Surrogate-model predictions

When Fddd TiSi2(111) on P4/mbm Hf3Ge2(110) is calculated with ML-r2SCAN+rVV10, the interfacial work of separation is 3.51 J/m^2.